BaCa5Be24Hf6O42 (P31m); ML-r²SCAN; shear modulus of elasticity 108 GPa
Sn8Os (No. 139); ML-r²SCAN; shear modulus of elasticity 24.9 GPa
Nb2AlTa (No. 160); ML-r²SCAN; shear modulus of elasticity 62 GPa
BeZrS (No. 164); ML-r2SCAN+rVV10; shear modulus of elasticity 38.9 GPa
Mn3WC4 (P63/mmc); ML-GGA-PBEsol; shear modulus of elasticity 216 GPa
Pr3Pd2Ge3 (No. 202); ML-r²SCAN; shear modulus of elasticity 36.4 GPa
C3H5F5O2S (No. 14); ML-r2SCAN+rVV10; shear modulus of elasticity 5.4 GPa
Ti3N (No. 182); ML-r²SCAN; shear modulus of elasticity 86 GPa
InV3O6 (No. 12); ML-r2SCAN+rVV10; shear modulus of elasticity 60 GPa
CeNbO4F (C2/m); ML-r2SCAN+U; shear modulus of elasticity 33.1 GPa
ZrSc4Sn3S8 (R3m); ML-r²SCAN; shear modulus of elasticity 25.9 GPa
YCr(BO3)2 (No. 5); ML-r2SCAN+rVV10; shear modulus of elasticity 71 GPa
In6Rh5Au9O30 (C2/m); ML-r²SCAN; shear modulus of elasticity 60 GPa
YFeSn2Pd2Rh2 (No. 115); ML-r²SCAN; shear modulus of elasticity 28.3 GPa
Tm6Ag16Al7 (No. 166); ML-r²SCAN; shear modulus of elasticity 41.6 GPa
TiNb2Ge (No. 63); ML-r²SCAN; shear modulus of elasticity 60 GPa
Hf3MoC2 (No. 11); ML-r²SCAN; shear modulus of elasticity 110 GPa
GdCo2Cu2B (No. 35); ML-r²SCAN; shear modulus of elasticity 71 GPa
Zr2TiO6 (No. 2); ML-r2SCAN+rVV10; shear modulus of elasticity 72 GPa
Ra2ZnMoO6 (I4/mmm); ML-r2SCAN+U; shear modulus of elasticity 60 GPa
Ba4SrPd2 (Ima2); ML-r²SCAN; shear modulus of elasticity 7.4 GPa
CsTa14Sn14N35 (No. 147); ML-r²SCAN; shear modulus of elasticity 29.8 GPa
Ca2SnO4 (No. 4); ML-r²SCAN; shear modulus of elasticity 61 GPa
ScMn2V2TcC (No. 99); ML-GGA-PBEsol; shear modulus of elasticity 102 GPa